Estimates, from a fitted model

Columns: ML-estimated bulk modulus [gigapascals]; ML-estimated volume per atom [Å³]; ML-estimated Debye temperature θ_D [K]
W2Cr3Rb2O14 | 37.8 16.07 267
Si0.99Al0.01O1.972H0.016 | 50.1 13.12 593
Ca4Si3 | 51 26.0 391
BiMo2O2 | 83 16.13 236
In8B3 | 62 20.2 197
CoSe0.15S0.85 | 104 14.52 383
Au3Bi2Rb3Br18 | 12.5 34.0 105
TmFeS16O6 | 17.3 23.3 231
SnBrF9 | 13.7 15.19 197
KRb2EuF6 | 33.8 20.2 241
GaB2 | 155 9.42 611
InSr2B2ClO6 | 81 14.08 389
BTa0.29W0.71 | 343 10.40 550
HoAl3C3 (P63/mmc) | 162 12.39 672
Ho2Na3H13Ir | 38.2 10.92 353
LiCaVO4 | 71 12.78 484
CoEuO3 | 177 10.76 441
FeSbPd (P-62m) | 111 17.23 234
SrKF3 | 43.7 18.83 336
K2Se4Sn | 15.2 31.7 155
TeSb | 38.0 31.7 172
Li0.46Ti0.54 | 40.9 18.65 350
GeC | 198 11.92 741
CsAg3Ti2O6 | 90 14.87 286